Formula	Space group	Method	Interband ε2 (5 eV)
Mg3RhBi	P21/m	ML-r2SCAN meta-GGA	6.1
FePd5N	Cmmm	ML-r2SCAN meta-GGA	6.1
AlCu2Pd	P4/mmm, No. 123	ML-r2SCAN meta-GGA	6.4
Sc2Si3Al3	Pm, No. 6	ML-r2SCAN meta-GGA	11
Pd3GaBi6Sb2	R-3	ML-r2SCAN+rVV10	5.4
BaAu2In	Pnma	ML-r2SCAN meta-GGA	5.0
PtAg4O4	I4/m, No. 87	ML-r2SCAN meta-GGA	5.1
CoTaTi	Fmmm, No. 69	ML-r2SCAN meta-GGA	11
Au2In5Al4NbCa2	P1, No. 1	ML-r2SCAN meta-GGA	5.3
MgNi2As	Cmcm, No. 63	ML-r2SCAN meta-GGA	7.8
Ag3GeS4	Pmn21	ML-r2SCAN meta-GGA	6.4
ZnFeHf4	P4/mmm, No. 123	ML-r2SCAN meta-GGA	9
In9Cd2Pd3	Immm, No. 71	ML-r2SCAN meta-GGA	3.8
Ga2Mg3Pd4	P-3m1, No. 164	ML-r2SCAN meta-GGA	5.9
Y2CoAgSi	P4/mmm	ML-r2SCAN meta-GGA	6.8
Pt2GeSi	P21/c, No. 14	ML-r2SCAN meta-GGA	10